Estimated by a model fitted to DFT

At the estimated r2SCAN+rVV10 level, K(110) on C-ended Ti3AlC(001) (antiperovskite structure) (remark: this method has passed no lab check, and failed one on pairs that react) shows an ideal work of separation (W_sep) of 0.72 J/m^2.
According to estimated r2SCAN+rVV10, the cubic CoAl(111)/1T-PtTe2(0001) interface has a separation work of 2.69 J/m^2.
According to estimated r2SCAN+rVV10, P-31m Ta2N(10-10) on P63/mmc Sr(0001) has a separation work of 2.18 J/m^2.
According to estimated r2SCAN+rVV10, Ir(001) on MoC(10−10) (tungsten carbide structure) (remark: this method has passed no lab check, and failed one on pairs that react) has an ideal work of separation (W_sep) of 5.35 J/m^2.
According to estimated r2SCAN+rVV10, the trigonal Er2O2Se(01-11)/orthorhombic Ca2Ge(001) interface has a separation work of 0.92 J/m^2.
According to estimated r2SCAN+rVV10, the hexagonal V2AlC(0001)/orthorhombic Pd2B(010) interface has a separation work of 4.03 J/m^2.
According to estimated r2SCAN+rVV10, P4/nmm SnO(001) on Cmc21 Rb2S3(010) has a separation work of 0.27 J/m^2.
According to estimated r2SCAN+rVV10, the cubic MgAu(110)/cubic K2Se(111) interface (remark: this method failed a lab check: work of separation) has a separation work of 0.48 J/m^2.